Values estimated by a neural network for materials that may not exist

ML-r²SCAN+rVV10 with HSE06 band edges run on P-3m1 BaMg2Sb2(0001) on Pm-3m SrMnO3(100) finished: hole barrier from BaMg2Sb2 into SrMnO3 = 1.69 eV